Estimates, from a fitted model

# ML-estimated bandgap [electronvolts]; ML-estimated volume per atom [Å³]; ML-estimated hardness [GPa]
LiCuGe2Se4 = 1.5 22.6 2.43
KTlSb2As2 = 0.73 31.0 1.45
PbSe0.96S0.04 = 0.23 28.6 0.51
Tl2SiTe3 = 0.8 32.6 0.84
Sr2Ca2Bi4O10 (No. 14) = 3.1 16.94 3.70
MgTi2(PSe5)2 = 1.0 24.5 2.11
La2ErS4Cl = 2.7 23.6 2.37
CoSi3P2.79As0.21 = 1.4 15.52 11.7
Na1.9K0.1Se = 2.3 26.2 0.74
Ti0.7Zr0.3O2 = 3.5 10.85 9.4
Mg6MoN6 = 2.6 12.28 9.1
La2SeO6 = 4.6 14.36 4.30
Y2B(PO4)3 = 8.0 12.14 8.0
AgGeIrSe4 = 0.9 21.9 2.70
Ga2GePbO6 = 3.6 12.90 6.2
Ga1.1Sb0.9Se0.15 = 0.70 27.6 4.16
Cs2TeCl4F2 = 3.2 29.5 0.77
Sn0.3TePb0.7 = 0.12 32.7 0.387
Zn4NaTl3O12 = 2.3 12.46 5.0
Pb2Mn4O9F2 = 1.7 11.91 5.7
Ba0.75Sr0.25MnIrO6 = 0.56 13.86 5.4
NbFeS4 = 0.73 18.50 3.16
KY0.01La0.99CdTe3 = 2.0 36.0 1.12
Sr0.85Ba0.15Cd2P2 = 1.4 24.1 3.29
AuI3 = 1.0 37.5 0.69
Rb6FeS4 = 1.9 33.3 0.85
CdCu2SiSe4 = 1.9 22.3 2.53
K2Ga2S5 = 3.0 25.4 1.51
MnSbS2F = 2.1 19.91 1.42
CrGe2 = 0.36 14.39 4.87
Ge0.5Al0.5 = 0.75 20.3 4.13
Zn0.93Cd0.07S = 3.5 20.2 2.03